About these data: all values are estimated by a machine-learned model of the named method and are neither calculated nor measured. Some random noise has been added.

The value we adopt for the estimated r2SCAN segregation energy (best interface site versus semiconductor bulk, negative values favour pile-up) of one Hf atom in an interstitial position at the Si(001) face beneath a layer of Y (remark: an idealized interface) is -2.24 eV.
For P substituting for Si and the C interstitial side by side in SiGe, ordered as zinc blende (the real alloy is random), estimated HSE06 gives the binding energy (drop in energy from two distant neutral defects to one neutral pair) as 0.9 eV.
Using estimated HSE06, we find that the pair binding energy for one H atom in place of a host O atom next to interstitial Pd in rock-salt MgO (remark: all defects neutral) is 5.89 eV.
Property: relaxed work of adhesion; system: an interface holding 0.62 ML of N between Cr(110) and LiCl(001) (rock salt structure) (remark: this method failed a lab check: a work of adhesion's change between two substrates); estimated r2SCAN+rVV10 value: 0.5 J/m².
